Machine-learning estimates, not calculations

With ML-r2SCAN+rVV10, we obtain for Na(110) on ZrO2-ended BaZrO3(001) (cubic perovskite structure) (remark: this method failed a lab check: a work of adhesion's change between two substrates) a W_sep of 0.7 J m-2.

With ML-r2SCAN+rVV10, we obtain for NiAs-type RhTe(10-11) on top of hexagonal MoTe2(0001) (remark: this method failed a lab check: work of separation) a W_sep of 0.4 J m-2.

Calculations on hexagonal LaZn5(10-10) on top of tetragonal PbClF(001) with ML-r2SCAN+rVV10 (remark: this method failed a lab check: work of separation) yield a W_sep of 0.7 J m-2.

Calculations on cubic ScPt(110) on top of rhombohedral Bi2Te2S(0001) with ML-r2SCAN+rVV10 (remark: this method failed a lab check: work of separation) yield a W_sep of 0.9 J m-2.

With ML-r2SCAN+rVV10, we obtain for Pt(001) on top of ZrO2(210) (polar orthorhombic hafnia type) (remark: this method failed a lab check: a work of adhesion's change between two substrates) a W_sep of 1.7 J m-2.

With ML-r2SCAN+rVV10, we obtain for tetragonal Zr2Ni(110) on top of cubic TaIr3(100) a W_sep of 5.7 J m-2.

Calculations on hexagonal Tb(10-10) on top of tetragonal TiAl(101) with ML-r2SCAN+rVV10 yield a W_sep of 2.7 J m-2.

Calculations on tetragonal Ta2Se(001) on top of tetragonal CuAu(110) with ML-r2SCAN+rVV10 yield a W_sep of 0.9 J m-2.

With ML-r2SCAN+rVV10, we obtain for P42/mnm V8N(100) on F-43m NiMnSb(100) a W_sep of 4.2 J m-2.

With ML-r2SCAN+rVV10, we obtain for P6/mmm YCo5(10-10) on R-3c InF3(10-14) (remark: this method failed a lab check: work of separation) a W_sep of 3.1 J m-2.

Calculations on tetragonal Ta2Ni(211) on top of cubic BaMoO3(111) with ML-r2SCAN+rVV10 yield a W_sep of 3.6 J m-2.

With ML-r2SCAN+rVV10, we obtain for hexagonal BaAgSb(10-10) on top of monoclinic ScTaO4(010) a W_sep of 0.6 J m-2.

With ML-r2SCAN+rVV10, we obtain for Pd(001) on top of B-ended CuAl2-structured Ta2B(001) (remark: this method has passed no lab check, and failed one on pairs that react) a W_sep of 4.6 J m-2.

Calculations on η′-Cu6Sn5(110) on top of tetragonal Cu2ZnSnSe4(100) with ML-r2SCAN+rVV10 (remark: this method failed a lab check: work of separation) yield a W_sep of 1.3 J m-2.

Calculations on fcc Al(110) on top of rhombohedral BaGeF6(10-10) with ML-r2SCAN+rVV10 (remark: this method failed a lab check: work of separation) yield a W_sep of 0.4 J m-2.

Calculations on hexagonal PbI2(0001) on top of cubic RbF(100) with ML-r2SCAN+rVV10 yield a W_sep of 0.2 J m-2.

Calculations on orthorhombic CaZrO3(001) on top of spinel Mg2GeO4(110) with ML-r2SCAN+rVV10 yield a W_sep of 3 J m-2.

Calculations on tetragonal HfO2(100) on top of cubic Ge(111) with ML-r2SCAN+rVV10 yield a W_sep of 1.2 J m-2.

With ML-r2SCAN+rVV10, we obtain for tetragonal FeNi(100) on top of orthorhombic GeS(100) (remark: this method failed a lab check: work of separation) a W_sep of 2.1 J m-2.

Calculations on hexagonal HfB2(10-11) on top of orthorhombic PtSi(100) with ML-r2SCAN+rVV10 yield a W_sep of 3.2 J m-2.

With ML-r2SCAN+rVV10, we obtain for orthorhombic Co2Si(100) on top of δ-Ni2Si(100) a W_sep of 5.9 J m-2.

With ML-r2SCAN+rVV10, we obtain for Pm-3m NbO(110) on Fm-3m RbI(110) (remark: this method failed a lab check: work of separation) a W_sep of 0.5 J m-2.

With ML-r2SCAN+rVV10, we obtain for cubic CsCl(100) on top of cubic KZnF3(100) a W_sep of 0.5 J m-2.

Calculations on rock-salt ErAs(100) on top of cubic K2SiF6(111) with ML-r2SCAN+rVV10 (remark: this method failed a lab check: work of separation) yield a W_sep of 0.4 J m-2.

With ML-r2SCAN+rVV10, we obtain for cubic LaAlO3(110) on top of orthorhombic PtO2(100) a W_sep of 3.2 J m-2.

With ML-r2SCAN+rVV10, we obtain for orthorhombic V6Si5(110) on top of CsCl-type SmRh(111) a W_sep of 3.7 J m-2.

Calculations on cubic Ir(100) on top of cubic AlAs(100) with ML-r2SCAN+rVV10 (remark: this method failed a lab check: work of separation) yield a W_sep of 3.8 J m-2.

Calculations on body-centered tetragonal In(101) on top of hexagonal Tc(0001) with ML-r2SCAN+rVV10 yield a W_sep of 2.8 J m-2.

With ML-r2SCAN+rVV10, we obtain for Fm-3m KI(100) on R3m InSe(0001) a W_sep of 0.2 J m-2.

Calculations on cubic Mo3Ge(111) on top of cubic Rb2SnCl6(111) with ML-r2SCAN+rVV10 (remark: this method failed a lab check: work of separation) yield a W_sep of 1.7 J m-2.

With ML-r2SCAN+rVV10, we obtain for hexagonal TaSi2(0001) on top of B2 TiRe(100) a W_sep of 5.4 J m-2.

Calculations on F-43m InP(100) on Fm-3m AgBr(110) with ML-r2SCAN+rVV10 yield a W_sep of 1 J m-2.